Within ML-r2SCAN+rVV10, 2L-GeY₂Se₄ (remark: this method failed a lab check) is found to have a reversible work of separation per unit interface area of 0.29 J m⁻².